Estimated by a model fitted to DFT

{"compound": "film of ScPd3(110) on YPt3(100)", "method": "ML-estimated r2SCAN+rVV10", "work of separation W_sep [J m⁻²]": 4.22}
{"compound": "film of hafnium dihydride (101) on LuIr2(100)", "method": "ML-estimated r2SCAN+rVV10", "work of separation W_sep [J m⁻²]": 2.99}
{"compound": "film of zirconium tritelluride (001) on BaMoO3(100)", "method": "ML-estimated r2SCAN+rVV10", "work of separation W_sep [J m⁻²]": 1.12}
{"compound": "Im-3m Nb(110) on Fm-3m VH2(110)", "method": "ML-estimated r2SCAN+rVV10", "work of separation W_sep [J m⁻²]": 3.74}
{"compound": "I41/amd Sn(100) on P63mc CdSe(0001)A", "method": "ML-estimated r2SCAN+rVV10", "remark": "this method failed a lab check: work of separation", "work of separation W_sep [J m⁻²]": 0.89}
{"compound": "film of V2MoO8(010) on RbTmS2(10-14)", "method": "ML-estimated r2SCAN+rVV10", "work of separation W_sep [J m⁻²]": 0.92}
{"compound": "film of iron platinum (101) on monoclinic molybdenum dioxide (010)", "method": "ML-estimated r2SCAN+rVV10", "work of separation W_sep [J m⁻²]": 1.47}
{"compound": "R-3m Sb(0001) on Fddd TiSi2(001)", "method": "ML-estimated r2SCAN+rVV10", "work of separation W_sep [J m⁻²]": 1}